According to ML-r²SCAN with HSE06 band edges, the CaGe/diamond(110) interface (remark: this method failed a lab check) has a ΦBn of 4.0 eV.